crystal	method	E_v(PbZrO₃) - E_v(Pb₂OClF) [eV]
Pb₂OClF(010) with a PbZrO₃(011) overlayer	ML-r2SCAN+rVV10 with HSE06 band edges	0.23